Neither calculated nor measured, every value below is a machine-learned model's estimate of what the named method would find. Some random noise has been added.

In this work, the binding energy for neutral pair from neutral constituents (> 0 is attractive) for Au_{La}-Ga_{Al} in rhombohedral LaAlO3 at the estimated HSE06 level is about 0.4 eV.
[estimated HSE06] The binding energy of the complex (energy released on pairing) for neutral pair from neutral constituents for As on O's site next to interstitial Ru in theta-Al2O3 (C2/m) is about 4.51 eV.
Estimated HSE06 binding energy (positive if they attract) (between neutral defects) for the calcium-nitrogen pair (Ca_W–N_Se) in 2H-WSe2: 0.7 eV.
Using estimated HSE06, we find that the binding energy (positive if they attract) (between neutral defects) for a zirconium–hafnium defect pair (Zr_Ga–Hf_i) in zinc-blende gallium arsenide is 1.6 eV.
Turning to the C_i–Ti_i center in 2H-moly disulfide, the estimated HSE06 association energy (neutral pair from neutral constituents, positive means attraction) amounts to about 2.21 eV.
For reference, the estimated HSE06 defect-pair binding energy (all species neutral, positive for attraction) for ML WSe₂ with substitutional nitrogen on the Se site sitting right next to an added lithium atom on top of the layer is 2.67 eV.
Result for a H atom occupying an O lattice site paired with an Y atom occupying a Ce lattice site in fluorite CeO2, estimated HSE06 level, binding energy (positive if they attract) (between neutral defects): 0.1 eV.
Property: pairing energy (neutral pair from neutral constituents, positive = bound); system: the F_O–H_O center in cubic In2O3; estimated HSE06 value: 0.6 eV.
With the estimated HSE06 functional, the pair stabilization energy (energy saved by combining two neutral defects into a neutral complex) for the 1NN complex of an added scandium atom on top of the layer with a single titanium adatom in ML WS₂ works out to 1.9 eV.
Estimated HSE06 predicts the binding energy (positive if they attract) (between neutral defects) for the (Re_Cu–P_Cu) defect complex in cuprite cuprous oxide to be about 3.01 eV.
In estimated HSE06, the binding energy (neutral pair from neutral constituents, positive = bound) associated with a pair made of a substitutional boron atom and a substitutional aluminum atom in cubic diamond (C) is 1.5 eV.
